We used a machine-learned model to estimate what the named method would give for every value below; these are not calculations or measurements. Some random noise has been added.

Applied to the Ir(111)/HfO2(111) (baddeleyite structure) junction incorporating 0.40 ML of Al (remark: this method failed a lab check: a work of adhesion's change between two substrates), ML-estimated r2SCAN+rVV10 gives the work of separation after relaxation as 2.1 J/m².
Q: What is the ML-estimated r2SCAN segregation energy (final minus initial energy as the dopant leaves the semiconductor interior for the best interface site) for C occupying one Ge site at the Bi/Ge(001) interface (remark: an idealized interface)? A: 0.2 eV.
With the ML-estimated HSE06 functional, the binding energy (drop in energy from two distant neutral defects to one neutral pair) for a pair of adjacent defects in rutile SnO2 comprising Co at an interstitial site and the H_i defect works out to about 0.50 eV.
Based on ML-estimated r2SCAN, the interfacial work of separation for Cu(001) deposited over N at an areal density of 12.6 nm^-2 on Ti-ended aluminium diboride-type TiB2(0001) (remark: not checked against measurements) is estimated at 2.6 J/m2.
Property: binding energy; system: a defect pair in silicon with substitutional Cl on the Si site next to the H_i defect (remark: all defects neutral); ML-estimated HSE06 value: about 2.4 eV.
For a vacancy on the Al sublattice adjacent to a single Fe interstitial in α-Al2O3, the ML-estimated HSE06 neutral complex binding energy is about 11.15 eV.
For the defect-pair binding energy (all species neutral, positive for attraction) for Li substituting for Si and C at an interstitial site on neighbouring sites in Si (Fd-3m), the ML-estimated HSE06 value is 3.7 eV.
Result for a complex of a vacancy on the O sublattice and substitutional Cu on the Ti site at nearest-neighbour separation in tetragonal SrTiO3, ML-estimated HSE06 level, binding energy (cost of moving the two defects far apart, all species neutral): 4.37 eV.
If ML-estimated r2SCAN+rVV10 is used for the interface between Ni(001) and SrO-ended cubic perovskite-type SrTiO3(001) containing an amount of O equivalent to 0.23 ML (remark: this method failed a lab check: a work of adhesion's change between two substrates), the resulting relaxed separation work (lower of the values for leaving the impurity on the film or on the substrate) is about 1.0 J/m².
If ML-estimated HSE06 is used for the first-neighbour pair formed by the Na-on-Ga substitution and one O atom in an interstitial position in zinc-blende GaSb, the resulting pair binding energy (neutral charge states, negative if unbound) is 1.15 eV.
Result for the nearest-neighbour configuration of the Mn interstitial and an interstitial Ru atom in monoclinic HfO2, ML-estimated HSE06 level, neutral-pair binding energy: 0.6 eV.
